# Output of a DFT surrogate for real and hypothetical materials (not first-principles results)

Formula, Functional, Remark, Schottky barrier Φ_n [eV]
"hexagonal YB2(10-10) on an orthorhombic KNbO3(100) substrate, lattice match 2", ML-r2SCAN+rVV10 with HSE06 band edges, this method failed a lab check, 0.0
orthorhombic CaAg(111) on a tetragonal LaCuOSe(100) substrate, ML-r2SCAN+rVV10 with HSE06 band edges, this method failed a lab check, 1.0
L10 MnPt(001) on a hexagonal WSe2(0001) substrate, ML-r2SCAN+rVV10 with HSE06 band edges, this method failed a lab check, 0.5
orthorhombic TiSi(210) on a rhombohedral B6P(0001) substrate, ML-r2SCAN+rVV10 with HSE06 band edges, this method failed a lab check, 1.1
Fm-3m Au(111) on I-42d MgSiAs2(110), ML-r2SCAN+rVV10 with HSE06 band edges, this method failed a lab check, 0.9
Pm-3m ErMg(110) on R-3 CrGeTe3(0001), ML-r2SCAN+rVV10 with HSE06 band edges, this method failed a lab check; 4f levels left out, 0.3
rutile RuO2(100) on a cubic Sc2O3(100) substrate, ML-r2SCAN+rVV10 with HSE06 band edges, this method failed a lab check, 3.2
tetragonal TaP(001) on a tetragonal ZnGeAs2(110) substrate, ML-r2SCAN+rVV10 with HSE06 band edges, this method failed a lab check, 0.7
CsCl-type TmTl(100) on a tetragonal Ba3In2O6(001) substrate, ML-r2SCAN+rVV10 with HSE06 band edges, this method failed a lab check; 4f levels left out, -0.4
Fm-3m Al(111) on Pca21 ZrO2(100), ML-r2SCAN+rVV10 with HSE06 band edges, this method failed a lab check, 1.0
orthorhombic NiGe(101) on a rhombohedral Bi2GeTe4(0001) substrate, ML-r2SCAN+rVV10 with HSE06 band edges, this method failed a lab check, -0.3
bcc Ta(110) on an orthorhombic Rb2ZnCl4(001) substrate, ML-r2SCAN+rVV10 with HSE06 band edges, this method failed a lab check, 1.1
hexagonal SrAg5(10-10) on a monoclinic ScTaO4(010) substrate, ML-r2SCAN+rVV10 with HSE06 band edges, this method failed a lab check, 1.0
cubic ZrN(100) on an orthorhombic BaSiO3(001) substrate, ML-r2SCAN+rVV10 with HSE06 band edges, this method failed a lab check, 0.6
cubic HfB12(110) on a tetragonal AgInS2(110) substrate, ML-r2SCAN+rVV10 with HSE06 band edges, this method failed a lab check, 0.0
TaN(10-10) (P-6m2) on an orthorhombic Sr3Sn2O7(100) substrate, ML-r2SCAN+rVV10 with HSE06 band edges, this method failed a lab check, 1.0
Fddd TiSi2(001) on C2/c SnNb2O6(001), ML-r2SCAN+rVV10 with HSE06 band edges, this method failed a lab check, 0.5
hexagonal Ho(10-10) on a trigonal BaMg2As2(0001) substrate, ML-r2SCAN+rVV10 with HSE06 band edges, this method failed a lab check; 4f levels left out, 0.2
cubic Ir3Ge7(110) on a monoclinic Bi2Se3O10(110) substrate, ML-r2SCAN+rVV10 with HSE06 band edges, this method failed a lab check, 1.5
Pm-3m FeRh(110) on I4/mmm Pr2O2Te(103), ML-r2SCAN+rVV10 with HSE06 band edges, this method failed a lab check; 4f levels left out, 1.1
cubic Ir(110) on a cubic CaS(100) substrate, ML-r2SCAN+rVV10 with HSE06 band edges, this method failed a lab check, 1.0
P63/mmc Ru2B3(10-10) on R-3c YAlO3(01-12), ML-r2SCAN+rVV10 with HSE06 band edges, this method failed a lab check, 3.1
"cubic ScPt3(111) on a rhombohedral RbLuO2(10-14) substrate, lattice match 2", ML-r2SCAN+rVV10 with HSE06 band edges, this method failed a lab check, 2.2
hcp Tl(0001) on a trigonal GaPO4(0001) substrate, ML-r2SCAN+rVV10 with HSE06 band edges, this method failed a lab check, 2.6
P-6m2 NbN(10-10) on Pnnm RuP2(101), ML-r2SCAN+rVV10 with HSE06 band edges, this method failed a lab check, 0.3
C15 YPt2(110) on a monoclinic ScTaO4(11-1) substrate, ML-r2SCAN+rVV10 with HSE06 band edges, this method failed a lab check, 1.5
cubic TiN(100) on a monoclinic Ba3As14(010) substrate, ML-r2SCAN+rVV10 with HSE06 band edges, this method failed a lab check, 0.6
hexagonal NbSe2(0001) on a zircon-type ZrSiO4(110) substrate, ML-r2SCAN+rVV10 with HSE06 band edges, this method failed a lab check, 3.0
C2/m Ni3Sn4(100) on P63/mmc TlInS2(10-10), ML-r2SCAN+rVV10 with HSE06 band edges, this method failed a lab check, 0.1
cubic Laves phase PrPt2(100) on an orthorhombic MoO3(100) substrate, ML-r2SCAN+rVV10 with HSE06 band edges, this method failed a lab check; 4f levels left out, 0.2
Pm-3m ScPt(111) on F-43m GaN(110), ML-r2SCAN+rVV10 with HSE06 band edges, this method failed a lab check, 1.0
L12 NbIr3(100) on a tetragonal ZnSiAs2(110) substrate, ML-r2SCAN+rVV10 with HSE06 band edges, this method failed a lab check, 1.0